Machine-learning estimates, not calculations

## MgO (Fm-3m), chlorine hopping via vacancies, rock-salt, on O's site, paired with a vacancy of O, charge +3
estimated HSE06 results
hopping barrier for long-range diffusion: 2.28 eV

## ZrO2 (P42/nmc), interstitially diffusing Au, q = +3, tetragonal
estimated HSE06 results
kinetic barrier to long-range diffusion: 2.29 eV

## Si (Fd-3m), Cd_Si–V_Si pair carrying total charge 0, diamond-cubic
ML-estimated r2SCAN results
kinetic barrier to long-range diffusion: 1.88 eV

## SiC (P63mc), interstitial As diffusion, 4H, charge 0
ML-r2SCAN results
migration barrier: 1.66 eV